Task: estimate the ML-DFT (r2SCAN) result for Ca2Sr13As7P3 [P21/c, no. 14].
Answer: E_form -1.33 eV per atom

Q: What does ML-HSE06 + spin-orbit coupling give for the In0.25Ga0.75As0.25Sb0.75–Cd0.6875Mg0.3125S0.875Se0.125 heterointerface (substrate: GaSb(110)) (remark: this method failed a lab check)?
A: The band offset CBM(Cd0.6875Mg0.3125S0.875Se0.125) − CBM(In0.25Ga0.75As0.25Sb0.75) is -0.12 eV.

Q: What does ML-r2SCAN+rVV10 give for amorphous Si-Sb (16 at.% Sb, balance Si) (remark: a learned potential made the glass)?
A: The elastic modulus is 82 GPa.

Task: estimate the ML-DFT (r2SCAN) result for a neutral V(K) center in Bi3Mg4K [P4/mmm, no. 123] (K-rich conditions).
Answer: ΔE_f 1.82 eV

Task: estimate the ML-DFT (r2SCAN) result for a Sc3Mg gate electrode on a-HfO2, with 4.5 O/nm² at the interface (remark: a learned potential made the glass).
Answer: work of separation with slabs frozen at the interface geometry 3.78 J m-2

Task: estimate the ML-DFT (r2SCAN) result for RbBaVSe4 [P21/c].
Answer: r2SCAN high-frequency relative permittivity 5.48

Q: What does ML-r2SCAN+rVV10 with HSE06 band edges give for the gold(I) bromide (001)/RbDyS2(0001) heterojunction (remark: 4f levels left out)?
A: The band offset VBM(AuBr) − VBM(RbDyS2) is -1.43 eV.

Q: What does ML-DFT (r2SCAN) give for amorphous Co-B-P-Fe (18 at.% B, 12 at.% P and 12 at.% Fe, balance Co) (remark: a learned potential made the glass)?
A: The energy of formation ΔE_f is -0.09 eV per atom.

Q: What does ML-r2SCAN+rVV10 give for 1L-h-BN in contact with silver(110)?
A: The unrelaxed interfacial cleavage energy is 0.39 J m-2.

Task: estimate the ML-r2SCAN with HSE06's shift result for amorphous lanthanum hafnium titanium oxide (La0.55Hf0.27Ti0.18O1.725) (remark: a learned potential made the glass; this method failed a lab check).
Answer: estimated optical gap E_opt from Tauc extrapolation 4.68 eV

Task: estimate the ML-r2SCAN+rVV10 result for amorphous Ge17In9Ga5Te69 (remark: a learned potential made the glass).
Answer: energy of formation ΔE_f -0.06 eV per atom

Task: estimate the ML-r2SCAN+rVV10 result for amorphous bismuth zirconium oxide (Bi0.6Zr0.4O1.7) (remark: a learned potential made the glass).
Answer: elastic modulus 68 GPa

Q: What does ML-DFT (r2SCAN) give for amorphous Nb21.1Ti12.9O40.9N25.1 (remark: a learned potential made the glass)?
A: The low-frequency dielectric constant is 33.0.

Q: What does ML-r2SCAN with hybrid band edges give for the interface between a-Sc0.8Ti0.2O1.6 and SiGe (remark: a learned potential made the glass; this method failed a lab check)?
A: The CBO (Sc0.8Ti0.2O1.6 relative to SiGe) is 1.53 eV.

Task: estimate the ML-r2SCAN and r2SCAN+rVV10 result for C16H10F2O3 [P-1, no. 2].
Answer: ε_s 3.93

Q: What does ML-DFT (r2SCAN) give for a Cd3Nb gate electrode on a-ZrO2 (remark: a learned potential made the glass; this method failed a lab check)?
A: The effective gate work function φ_m,eff is 3.87 eV.